Estimated by a model fitted to DFT

| Formula | Theory | Remark | Interface separation energy [J/m2] |
|---|---|---|---|
| tetragonal NbTe4(110)/chalcopyrite AgAlTe2(101) interface | ML-r2SCAN+rVV10 | this method failed a lab check: work of separation | 0.3 |
| cubic ScPt(110)/cubic MgTe2(110) interface | ML-r2SCAN+rVV10 | this method failed a lab check: work of separation | 1.67 |
| hexagonal NbB2(0001)/hexagonal Ta2GaC(0001) interface | ML-r2SCAN+rVV10 | - | 6.71 |
| tetragonal PdHg(110)/B2 TiTc(100) interface | ML-r2SCAN+rVV10 | - | 2.8 |